# Estimates from a network trained on simulations for known or invented materials (not first-principles results)

4H-SiC/Sm0.8Hf0.2O1.6 interface by ML-r2SCAN with hybrid band edges (remark: a learned potential made the glass; this method failed a lab check; 4f levels left out) → conduction band lineup (Sm0.8Hf0.2O1.6 measured from 4H-SiC) -0.1 eV
amorphous Si31Ga21S48 by an ML model of a learned potential → volumetric mass density 2.7 g cm⁻³
Sr2La7Zn7Ag8Ge14 in I-4m2 by ML-r2SCAN → ωp 2.5 eV
Cs2CaAs2O7 in P21/c by ML-r2SCAN → hole effective mass 16 m_0
Pt3Sn(111)/1L-ZrS3 junction by ML-r2SCAN+rVV10 → ideal work of separation (unrelaxed) 0.9 J m⁻²
Hf3Ti gate on SiO2 by ML-r2SCAN (remark: a learned potential made the glass; this method failed a lab check) → effective gate work function φm,eff 3.7 eV
LaOF(101) (P4/nmm) with a ScB12(110) (Fm-3m) overlayer by ML-r2SCAN+rVV10 (remark: this method failed a lab check) → interfacial work of separation 1.6 J m⁻²
rhombohedral Mg4SiSn in R-3m, neutral magnesium vacancy (V_Mg), Mg-rich by ML-r2SCAN → E_f 1.4 eV
(20-23) hexagonal Au3Cd3K2 surface in P63/mcm by ML-r2SCAN+rVV10 → work function Φ 3.0 eV
melt-quenched amorphous SiO2–TiO2–B2O3–GeO2 (48.4 mol% SiO2, 35.8 mol% TiO2, 5.3 mol% B2O3, 10.5 mol% GeO2) by ML-r2SCAN+rVV10 (remark: a learned potential made the glass) → E 61 GPa
trigonal F6LiMnMo in P-31c by ML-r2SCAN+U → hole effective mass 16 m_0
melt-quenched amorphous ZnO–Ta2O5–In2O3 (62.1 mol% ZnO, 23.4 mol% Ta2O5, 14.5 mol% In2O3) by ML-r2SCAN+rVV10 (remark: a learned potential made the glass) → E 97 GPa
tetragonal Ba3Sn2 in P43212, tin-site aluminum (Al_Sn) by ML-DD-RSH-CAM (remark: further charges may be stable) → transition level ε(1-/0) measured from the VBM 0.4 eV
(110) orthorhombic NiRuY2Zn surface in Imm2 by ML-r2SCAN → work function Φ 3.1 eV
orthorhombic La2Nb3Si4 in Pnma by ML-r2SCAN → formation energy -0.7 eV atom⁻¹
monoclinic Bi2KO6V in Cc by ML-r2SCAN+rVV10 → bulk modulus K 46 GPa